Note: every value here is a machine-learned estimate of the named method's result; none was calculated or measured. Some random noise has been added.

Within surrogate r2SCAN, the interface segregation energy (referenced to the dopant inside the semiconductor, negative if the best interface site attracts it) for an interface between RhSi and SiGe(001) containing one Ga atom in place of a host Si atom (remark: an idealized interface) comes to -0.36 eV.
The short answer is that the surrogate r2SCAN bulk-to-interface transfer energy (dopant energy at the best interface site minus that in the semiconductor) for an interstitial Nb atom at the plane of contact between Pt3Si (cementite type) and SiGe(110) (remark: an idealized interface) is -2.3 eV.
We report the surrogate HSE06 binding energy of the complex (neutral defects, > 0 is attractive) for Ge on In's site next to Ti on In's site in bixbyite In2O3 (Ia-3) as about -0.1 eV.
The surrogate HSE06 association energy for neutral defects (positive = bound) for Sb on B's site next to Zn on B's site in hexagonal BN is 4.2 eV.
We consider As on O's site next to interstitial Pt in cubic Y2O3 (Ia-3), for which the surrogate HSE06 binding energy (positive if they attract) (between neutral defects) is 4.4 eV.
For Sc (hcp) on Si(001) with the Ti interstitial at the interface (remark: an idealized interface), we find the surrogate r2SCAN segregation energy (final minus initial energy as the dopant leaves the semiconductor interior for the best interface site) to be -1.36 eV.
The short answer is that the surrogate HSE06 interstitial trapping energy for an extra Ta atom between lattice sites trapped by the vacancy-centred Be3V cluster in Ge (remark: all defects neutral) is about 3.1 eV.
For a single Zn atom replacing Ge at the buried interface of TaRu-covered Ge(001) (remark: an idealized interface), the surrogate r2SCAN segregation energy per atom (most stable interface position minus a position inside the semiconductor) is -1.0 eV.
We report the surrogate HSE06 binding energy (positive if they attract) (between neutral defects) for C_i-Se_O in A-La2O3 as about 0.57 eV.
In surrogate HSE06, the association energy (neutral pair from neutral constituents, energy cost of separating the pair) associated with an Al vacancy defect paired with As incorporated on the Al sublattice (VAl–AsAl) in θ-aluminum oxide (#12) is 6.4 eV.
With surrogate HSE06, the binding energy (positive if they attract) (between neutral defects) for a defect pair of Se replacing Si and B replacing Si in zinc-blende Si₀.₅Ge₀.₅ (modeled as an ordered alloy) is 1.56 eV.
The surrogate HSE06 binding energy (positive if they attract) (between neutral defects) for the strontium–hydrogen complex (SrGe–HGe) in Ge (germanium) is 2.9 eV.
